Surrogate-model predictions

compound, functional, remark, result
MoP(10-10) deposited on Fe2B(101), ML-predicted r2SCAN+rVV10, -, work of separation (WoS) 3.56 J/m²
P4/nmm CuMnAs(100) on Fm-3m Ag(110), ML-predicted r2SCAN+rVV10, -, work of separation (WoS) 1.89 J/m²
Fm-3m Ag(110) on I4/mcm Ba3TiS5(001), ML-predicted r2SCAN+rVV10, this method failed a lab check: work of separation, work of separation (WoS) 0.83 J/m²
I-42d CuGaSe2(101) on P21/c TlAsS2(001), ML-predicted r2SCAN+rVV10, -, work of separation (WoS) 0.36 J/m²
La(111) on YSi(111) (CrB structure), ML-predicted r2SCAN+rVV10, "this method has passed no lab check, and failed one on pairs that react", interfacial cleavage energy 1.96 J/m²
Pd2B(110) deposited on Cu2ZnSiS4(010), ML-predicted r2SCAN+rVV10, this method failed a lab check: work of separation, work of separation (WoS) 0.99 J/m²
Hf5Te4(110) deposited on Sc5Si3(10-10), ML-predicted r2SCAN+rVV10, -, work of separation (WoS) 1.73 J/m²
P4/mbm V3B2(100) on Cmcm YGe3(001), ML-predicted r2SCAN+rVV10, -, work of separation (WoS) 3.22 J/m²